Machine-learning estimates, not calculations

Pb(001) on a rhombohedral MoB2-structured MoB2(01−12) substrate; ML-estimated r2SCAN+rVV10 (remark: this method has passed no lab check, and failed one on pairs that react); work of separation: 1.9 J/m²
W2C(010) with a MgAg(111) overlayer; ML-estimated r2SCAN+rVV10; work of separation: 3.1 J/m²
P6/mmm YSi2(10-11) on R-3m GaGeTe(0001); ML-estimated r2SCAN+rVV10 (remark: this method failed a lab check: work of separation); work of separation: 0.31 J/m²
CaF2(111) with a NbRh3(100) overlayer; ML-estimated r2SCAN+rVV10 (remark: this method failed a lab check: work of separation); work of separation: 0.72 J/m²
hexagonal NbN(10-10) with a PdGe(111) overlayer; ML-estimated r2SCAN+rVV10; work of separation: 1.43 J/m²
Sr3P4(010) with a NbIr3(110) overlayer; ML-estimated r2SCAN+rVV10 (remark: this method failed a lab check: work of separation); work of separation: 3.44 J/m²
Li3N(10-10) with a Dy(10-10) overlayer; ML-estimated r2SCAN+rVV10 (remark: this method failed a lab check: work of separation); work of separation: 1.49 J/m²
PtO2(100) with an AlSb(110) overlayer; ML-estimated r2SCAN+rVV10; work of separation: 3.28 J/m²
Ni(111) on a rock salt-structured KCl(001) substrate; ML-estimated r2SCAN+rVV10 (remark: this method failed a lab check: a work of adhesion's change between two substrates); work of separation: 0.45 J/m²
Ama2 Sr2SnS4(100) on F-43m CuCl(110); ML-estimated r2SCAN+rVV10; work of separation: 0.57 J/m²
CuAu(101) on a rock salt-structured MgO(110) substrate; ML-estimated r2SCAN+rVV10 (remark: this method failed a lab check: a work of adhesion's change between two substrates); work of separation: 1.54 J/m²
CoAl(110) on a B-ended aluminium diboride-structured NbB2(0001) substrate; ML-estimated r2SCAN+rVV10 (remark: this method has passed no lab check, and failed one on pairs that react); work of separation: 4.02 J/m²
Ru(0001) on a K-ended cubic perovskite-structured KMgF3(001) substrate; ML-estimated r2SCAN+rVV10 (remark: this method failed a lab check: a work of adhesion's change between two substrates); work of separation: 0.36 J/m²
Fm-3m Yb(110) on I4/mmm TiGa3(112); ML-estimated r2SCAN+rVV10; work of separation: 1.82 J/m²
Al(111) on a C40-structured TaSi2(10−11) substrate; ML-estimated r2SCAN+rVV10 (remark: this method has passed no lab check, and failed one on pairs that react); work of separation: 2.55 J/m²
Nb3Si2(110) with a V3S(101) overlayer; ML-estimated r2SCAN+rVV10; work of separation: 4.2 J/m²